Estimated by a model fitted to DFT

Crystal	Theory	Remark	Result
K(110)–V-terminated VB2(0001) interface	estimated r2SCAN+rVV10	this method has passed no lab check, and failed one on pairs that react	work of interfacial separation per unit area 0.82 J/m²
I4/mmm TiAl3(112) on C2/m NbSb2(10-1)	estimated r2SCAN+rVV10	-	interface separation energy 1.56 J/m²
Fm-3m ZrN(100) on I4/mmm Ca4As2O(001)	estimated r2SCAN+rVV10	this method failed a lab check: work of separation	interface separation energy 0.95 J/m²
cubic RuAl(111) on trigonal Li2CeP2(0001)	estimated r2SCAN+rVV10	this method failed a lab check: work of separation	interface separation energy 3.63 J/m²
V(110)–VSi-terminated V3Si(001) interface	estimated r2SCAN+rVV10	this method has passed no lab check, and failed one on pairs that react	work of interfacial separation per unit area 5.18 J/m²
P-3m1 Ag2F(10-10) on R3c Ag3AsS3(11-20)	estimated r2SCAN+rVV10	this method failed a lab check: work of separation	interface separation energy 0.91 J/m²
cubic Cu3TaTe4(110) on tetragonal Cu2CdSiTe4(110)	estimated r2SCAN+rVV10	-	interface separation energy 0.56 J/m²
Pbcn V2C(111) on Fm-3m Th(111)	estimated r2SCAN+rVV10	-	interface separation energy 3.19 J/m²